{"formula": "Mg4ZnSi", "sg": "P4/mmm", "xc": "ML-DFT (r2SCAN)", "shear modulus [GPa]": 36.0}
{"formula": "Ag2Ga2TeSe3", "sg": "C2", "case": "Sn on Ga's site", "xc": "ML-r2SCAN+rVV10 with HSE06 band edges", "remark": "further charges may be stable", "transition level above valence band (+1/0) [eV]": 1.23}
{"formula": "a-Al2O3 covered by Sc3W", "xc": "ML-DFT (r2SCAN)", "remark": "a learned potential made the glass", "unrelaxed work of separation [J/m²]": 4.12}
{"formula": "tetragonal Ba2SnO4(001)/tetragonal Ba2ZrO4(001) heterojunction", "xc": "ML-r2SCAN+rVV10 with HSE06 band edges", "valence offset (film less substrate) [eV]": -0.12}
{"formula": "Fe(NO3)2", "sg": "P21/c", "xc": "ML-r2SCAN+U+rVV10", "shear modulus [GPa]": 18.1}
{"formula": "monoclinic LaHf2InTe2", "sg": "P2_1, #4", "xc": "ML-DFT (r2SCAN)", "shear modulus [GPa]": 38.1}
{"formula": "Pb2MnO(YO4)2", "sg": "P21/c", "xc": "ML-hybrid DFT (HSE06)", "estimated band gap [eV]": 2.11}
{"formula": "monoclinic Lu2Ti2O7 (lutetium dititanate)", "sg": "P2/c, #13", "case": "Lu and Ti on each other's sites, charge: 0", "xc": "ML-DFT (r2SCAN)", "energy to exchange two nearby atoms [eV]": 2.15}
{"formula": "orthorhombic CaCuGe", "sg": "Pnma, #62", "xc": "ML-DFT (r2SCAN)", "shear modulus [GPa]": 43.8}
{"formula": "tetragonal LaPaO4", "sg": "I4_1/amd, #141", "xc": "ML-GW (G₀W₀@r2SCAN)", "estimated band gap [eV]": 4.96}
{"formula": "a-HfSiO4 covered by crystalline IrNi, with 7 interfacial O atoms per nm²", "xc": "ML-DFT (r2SCAN)", "remark": "a learned potential made the glass; this method failed a lab check", "effective work function [eV]": 6.22}
{"formula": "Sc4Mg3Al", "sg": "R-3m", "case": "(10-17) surface", "xc": "ML-DFT (r2SCAN)", "work function [eV]": 3.58}